Q: What does ML-DFT (r2SCAN) give for ScAgO₂ (Pna2₁)?
A: The electron effective mass m* is 0.57 mₑ.

Q: What does ML-r2SCAN+rVV10 give for double-layer LaSe₃ (remark: this method failed a lab check)?
A: The work of separation W_sep is 0.343 J/m^2.

Q: What does ML-r2SCAN+rVV10 give for the (103) surface of Mg3CdTe4 (I-42m)?
A: The surface formation energy is 0.53 J/m^2.

Task: estimate the ML-r2SCAN with HSE06 band edges result for the Si vacancy in RaSiO₃ (P1̄) (under the most favorable growth conditions for the defect) (remark: further charges may be stable).
Answer: formation energy ΔEf with the Fermi level at the center of the bandgap 3.59 eV

Task: estimate the ML-DFT (r2SCAN) result for Ta₆Sr₄Ba₆O₂₅ (P3̄).
Answer: estimated energy band gap 3.82 eV

Q: What does ML-r2SCAN+rVV10 give for non-crystalline (SrO)₀.₇₂₈(TiO₂)₀.₁₈₅(P₂O₅)₀.₀₆(Na₂O)₀.₀₂₇ (remark: a learned potential made the glass)?
A: The mass density ρm is 4.18 g/cm^3.

Q: What does ML-r2SCAN+rVV10 with HSE06 band edges give for Pm-3m SrTiO3(110) on C2/m As2Te3(201)?
A: The valence band offset ΔEv (positive if lower in As₂Te₃) is -2.02 eV.

Q: What does ML-DFT (r2SCAN) give for Na2SO4 (Pnma) (temperature: 300)?
A: The average lattice thermal conductivity κL at 300 K without isotope scattering (Boltzmann transport equation, r2SCAN) is 1.67 W/m·K.